Estimated by a model fitted to DFT

Calculations on a Mg_Ga-P_O pair in β-Ga2O3 in C2/m with surrogate HSE yield a binding energy (positive means attraction) for Mg_Ga′ + P_O^× → (Mg_Ga–P_O)′ of -0.26 eV.